Approximate values from a learned model for real and hypothetical materials (not calculations).

ordered In1.9375Ga0.0625TeO2 [P1] | ML-DFT (r2SCAN) | conduction-band effective mass: 0.23 m₀
ordered Rb4VBr1.5Cl1.5O3 [P-1] | ML-r2SCAN+rVV10 | conduction-band effective mass: 23 m₀
yttrium indium selenide YInSe2 [R-3m] | ML-HSE06 with spin-orbit coupling where it matters, over all directions | conduction-band effective mass: 0.7 m₀
NaBi(SeO4)2 [C2/m] | ML-DFT (r2SCAN) | conduction-band effective mass: 0.7 m₀
Sr3PtP2 [Pnma] | ML-r2SCAN+rVV10 | conduction-band effective mass: 0.8 m₀
TlCaMnBr5 [Cc] | ML-r2SCAN+U+rVV10 | conduction-band effective mass: 2.6 m₀
cesium metagermanate [P21/c] | ML-DFT (r2SCAN) | conduction-band effective mass: 0.4 m₀
magnesium scandium chromium selenide Mg2Sc3CrSe8 [R-3m] | ML-DFT (r2SCAN) | conduction-band effective mass: 1.0 m₀